Cs2TcICl5 (space group I4mm) / ML-r²SCAN+rVV10 shifted to the HSE06 gap / static refractive index n(0): 2.0
Pb4LaSb3O13 (space group R3m) / ML-r²SCAN shifted to the HSE06 gap / static refractive index n(0): 2.2